Estimated by a model fitted to DFT

{"compound": "anatase TiO2", "space_group": "I41/amd", "system": "interstitial fluorine (F_i) diffusion, +1 charge state", "method": "ML-estimated HSE", "migration barrier [eV]": 2.05}
{"compound": "zinc-blende CdTe", "space_group": "F-43m", "system": "interstitial palladium (Pd_i) diffusion, +2 charge state", "method": "surrogate HSE", "migration barrier [eV]": 0.8}
{"compound": "wurtzite ZnO", "space_group": "P63mc", "system": "interstitial silicon (Si_i) diffusion, neutral", "method": "ML-predicted r²SCAN", "migration barrier [eV]": 0.98}
{"compound": "HfO2", "space_group": "Pca21", "system": "N migration by the interstitial mechanism, polar orthorhombic, charge -3", "method": "ML-estimated r²SCAN", "migration barrier [eV]": 1.32}
{"compound": "wurtzite AlN", "space_group": "P63mc", "system": "interstitial chromium (Cr_i) diffusion, +2 charge state", "method": "surrogate r²SCAN", "migration barrier [eV]": 2.4}
{"compound": "AlAs", "space_group": "F-43m", "system": "C migration by the interstitial mechanism, zinc-blende, charge +2", "method": "surrogate r²SCAN", "migration barrier [eV]": 0.87}
{"compound": "bixbyite Sc2O3", "space_group": "Ia-3", "system": "vacancy-mediated fluorine diffusion on the oxygen sublattice, +3 charge state", "method": "estimated r²SCAN", "migration barrier [eV]": 1.06}
{"compound": "ZrO2", "space_group": "P21/c", "system": "As migration by the interstitial mechanism, monoclinic, charge +3", "method": "ML-r²SCAN", "migration barrier [eV]": 3.02}
{"compound": "wurtzite BeO", "space_group": "P63mc", "system": "interstitial vanadium diffusion, neutral", "method": "surrogate r²SCAN", "migration barrier [eV]": 1.44}
{"compound": "fluorite-type CaF2", "space_group": "Fm-3m", "system": "interstitial nitrogen (N_i) diffusion, -3 charge state", "method": "estimated r²SCAN", "migration barrier [eV]": 1.33}
{"compound": "HfSiO4", "space_group": "I41/amd", "system": "Ru migration by the interstitial mechanism, zircon-type, charge +3", "method": "ML-predicted r²SCAN", "migration barrier [eV]": 1.47}
{"compound": "WSe2", "space_group": "P63/mmc", "system": "Cr migration by the interstitial mechanism, bulk 2H, charge +1", "method": "ML-HSE", "migration barrier [eV]": 0.98}
{"compound": "orthorhombic Si2N2O", "space_group": "Cmc21", "system": "interstitial ruthenium (Ru_i) diffusion, neutral", "method": "estimated r²SCAN", "migration barrier [eV]": 0.77}
{"compound": "zinc-blende GaAs", "space_group": "F-43m", "system": "vacancy-mediated iron diffusion on the gallium sublattice, -2 charge state", "method": "ML-predicted HSE", "migration barrier [eV]": 2.06}
{"compound": "corundum Al2O3", "space_group": "R-3c", "system": "interstitial bismuth (Bi_i) diffusion, +1 charge state", "method": "surrogate r²SCAN", "migration barrier [eV]": 1.82}
{"compound": "zinc-blende GaP", "space_group": "F-43m", "system": "interstitial nitrogen (N_i) diffusion, -1 charge state", "method": "ML-HSE", "migration barrier [eV]": 1.6}